Machine-learning estimates, not calculations

With ML-estimated r2SCAN+rVV10, we obtain for B3 BeTe (110) on a hexagonal LiO (10-12) substrate a work of interfacial separation of 0.67 J/m².

Calculations on a La (111)/Mo2N (001) stack with ML-estimated r2SCAN+rVV10 (remark: this method has passed no lab check, and failed one on pairs that react) yield a work of separation (WoS) of 2.75 J/m².

With ML-estimated r2SCAN+rVV10, we obtain for tetragonal CuInS2 (110) on a tetragonal Ga2Te5 (101) substrate a work of interfacial separation of 0.88 J/m².

With ML-estimated r2SCAN+rVV10, we obtain for monoclinic Nb6C5 (11-1) on a body-centered cubic Na (110) substrate a work of interfacial separation of 1.4 J/m².

With ML-estimated r2SCAN+rVV10, we obtain for hexagonal Ho (0001) on an orthorhombic ZrSi (010) substrate a work of interfacial separation of 2.87 J/m².

Calculations on orthorhombic Pt2Ge3 (201) on a body-centered cubic Li (110) substrate with ML-estimated r2SCAN+rVV10 yield a work of interfacial separation of 2.27 J/m².

With ML-estimated r2SCAN+rVV10, we obtain for orthorhombic YGe3 (010) on a cubic Cu3TaS4 (100) substrate (remark: this method failed a lab check: work of separation) a work of interfacial separation of 1.95 J/m².

With ML-estimated r2SCAN+rVV10, we obtain for hexagonal MoC (11-20) on an orthorhombic CoGe2 (201) substrate a work of interfacial separation of 3.16 J/m².

Calculations on H-phase Ti2AlN (10-10) on a hexagonal LaBr3 (11-20) substrate with ML-estimated r2SCAN+rVV10 (remark: this method failed a lab check: work of separation) yield a work of interfacial separation of 0.52 J/m².

With ML-estimated r2SCAN+rVV10, we obtain for tetragonal CrO2 (110) on a cubic RuAl (110) substrate a work of interfacial separation of 2.54 J/m².

Calculations on rhombohedral TlSbTe2 (0001) on a hexagonal BN (0001) substrate with ML-estimated r2SCAN+rVV10 yield a work of interfacial separation of 0.22 J/m².

With ML-estimated r2SCAN+rVV10, we obtain for tetragonal AgAlSe2 (110) on a tetragonal AgInS2 (110) substrate a work of interfacial separation of 1.05 J/m².